Neural-network predictions for known or invented materials (not first-principles results):

With ML-HSE06+SOC, we obtain for an In₀.₁₈₇₅Al₀.₅Ga₀.₃₁₂₅As₀.₄₃₇₅Sb₀.₅₆₂₅/Al₀.₈₁₂₅Ga₀.₁₈₇₅As₀.₁₂₅P₀.₈₇₅ heterostructure on GaAs(001) a predicted band gap E_g of the second layer of 1.87 eV.